Estimates, from a fitted model

ML-estimated elastic stiffness constant C11 [GPa]
BaBr3F7: 24
CaCd0.5Zn1.5Sb2: 100
PtF3: 50
Bi10Pd2Y (space group I4/mmm, tetragonal): 80
Ta0.1Y0.9O2: 260
CsNaO4Se: 50
MnNbTi: 230
potassium hexabromopalladate(IV) (K2PdBr6): 22
Mo0.17Nb0.83: 270
germanium carbide (GeC): 400
Zr3Ni2S8: 100
CrTeCu: 100